Estimates, from a fitted model

Columns: ML-estimated dielectric constant ε_∞; ML-estimated Young's modulus [GPa]; ML-estimated average atomic volume [Å³]
MnBi0.15Sb1.85Te4 30.1 42.8 30.4
Ni2BiI7 6.8 22.9 34.4
Lu(BO2)3 3.06 207 9.56
magnesium iron oxide (Mg0.95Fe0.05O) 3.04 285 9.42
titanium silver bromide (Ti3AgBr13) 4.38 15.4 31.4
KRuBr4 4.07 15.3 30.9
tin zirconium manganese oxide (SnZr0.18Mn0.82O3) 4.10 179 12.04
magnesium iron oxide (Mg0.93Fe0.07O) 3.09 277 9.47
CuGe3Li2S8 5.2 45.7 21.0
zinc indate (Fd-3m) 3.87 171 12.49
SmAsS3 7.8 62 22.3
Ba2CuCl2O2 4.36 76 20.1
calcium cesium fluoride (Ca0.03Cs0.97F) 2.16 25.3 27.4
ZrFe4N12 9.0 141 11.61
GeTa2Te6 (R3) 20.2 49.9 27.8
ZrSi3C4 8.6 257 11.50
copper titanium oxide (Cu6TiO8) 6.1 108 11.70
Bi(InO2)3 4.84 152 13.35
BiI3Br6 5.5 12.9 37.7
Mg3CrTe6O18 3.95 86 13.92
S2I 5.8 17.0 31.2
gallium indium nitride (Ga0.28In0.72N) 6.3 173 14.19
selenium monoxide 4.50 27.5 18.76
LaSrGdO4 4.17 135 16.00
N6O11 2.75 15.1 13.40
PrFeSe3 12.1 75 22.4
Cr2SnP2S9 7.5 46.9 21.4
cerium hafnium fluoride (CeHfF7) 2.03 74 16.09
Ga0.42B0.58P 9.2 230 14.98
copper molybdenum sulfide (CuMoS4) 9.0 45.4 20.8
P0.51Si3.49 12.0 151 19.58
MgSnP2 7.9 74 24.7